- Sc3CuAl (Im-3m, cubic): ML-r2SCAN, quasi-harmonic to first order direction-averaged linear expansion coefficient α_L(300 K) computed with the r2SCAN functional 11.9 10⁻⁶/K
- amorphous Sb17Te57As14S12: ML-r2SCAN+rVV10 (remark: a learned potential made the glass) ρ 5.40 g/cm3